ML estimates for known or invented materials.

ML-RPBE gives the rhombohedral Mg₃Mo₂(11-20) surface (R-3m, rhombohedral) an OH adsorption energy (RPBE) of -1.60 eV.
ML-RPBE gives the tetragonal MnNi₅Zn₄(101) surface (P4/mmm, tetragonal) a ΔE_C (RPBE) of 2.19 eV.
ML-r2SCAN predicts that the (0001) surface of As2Al7 (P-3m1) has a r²SCAN adsorption energy of H of 0.25 eV.
ML-RPBE predicts that the tetragonal ordered Ta₂.₅Nb₂.₅Mo(103) surface (P4/mmm, tetragonal) has a ΔE_O (RPBE) of -2.36 eV.